## amorphous Si72B20P8 oxide
ML-r²SCAN+rVV10 results
remark: a learned potential made the glass
energy of formation from the elements: -2.83 eV/atom

## Ti2SnO6 in P63/mcm
ML-r²SCAN+rVV10 results
conduction-band effective mass: 0.77 m₀

## a-Sc0.7Mg0.3O1.35/MoTe2 monolayer heterojunction
ML-r²SCAN with hybrid band edges results
remark: a learned potential made the glass; this method failed a lab check
conduction band discontinuity (Sc0.7Mg0.3O1.35 relative to MoTe2): 2.58 eV

## ErNaO2 in R-3m, rhombohedral
ML-r²SCAN, quasi-harmonic to first order results
αV/3 at 300 K (r2SCAN): 13.9 ppm/°C